Surrogate-model predictions

{"compound": "stannite-type Cu₂CdSnTe₄ (001)/spinel ZnRh₂O₄ (100) interface", "method": "surrogate r²SCAN+rVV10", "work of separation per unit area [J m-2]": 1.5}
{"compound": "tetragonal Ga₂AsP (100) [zincblende (110)]/hexagonal CuScO₂ (11-22) interface", "method": "surrogate r²SCAN+rVV10", "work of separation per unit area [J m-2]": 1.2}
{"compound": "zircon-type CaCrO₄ (100)/cubic Rb₂PbCl₆ (111) interface", "method": "surrogate r²SCAN+rVV10", "work of separation per unit area [J m-2]": 0.4}
{"compound": "Cmcm ZrTe5(010) on P-62m TaN(10-10)", "method": "surrogate r²SCAN+rVV10", "work of separation per unit area [J m-2]": 1.4}
{"compound": "I4/mmm Gd2BiO2(103) on Pm-3m YMg(110)", "method": "surrogate r²SCAN+rVV10", "work of separation per unit area [J m-2]": 1.85}
{"compound": "P4/mmm FeNi(101) on I4/mmm HfH2(101)", "method": "surrogate r²SCAN+rVV10", "work of separation per unit area [J m-2]": 3.2}
{"compound": "cubic FeNi₃ (111)/rhombohedral LiPb (10-11) interface", "method": "surrogate r²SCAN+rVV10", "work of separation per unit area [J m-2]": 2.07}
{"compound": "cubic Si (100)/orthorhombic Sr₃P₄ (110) interface", "method": "surrogate r²SCAN+rVV10", "work of separation per unit area [J m-2]": 1.51}
{"compound": "hexagonal Zn (0001)/tetragonal BaS₃ (101) interface", "method": "surrogate r²SCAN+rVV10", "remark": "this method failed a lab check: work of separation", "work of separation per unit area [J m-2]": 0.59}
{"compound": "hexagonal Hf₅Al₃N (0001)/cubic Ge (111) interface", "method": "surrogate r²SCAN+rVV10", "remark": "this method failed a lab check: work of separation", "work of separation per unit area [J m-2]": 2.79}
{"compound": "hexagonal CrSb (0001)/tetragonal MoSi₂ (001) interface", "method": "surrogate r²SCAN+rVV10", "work of separation per unit area [J m-2]": 2.47}
{"compound": "Chevrel-phase Mo₃Te₄ (01-12)/trigonal Ni₂In₃ (01-11) interface", "method": "surrogate r²SCAN+rVV10", "work of separation per unit area [J m-2]": 0.83}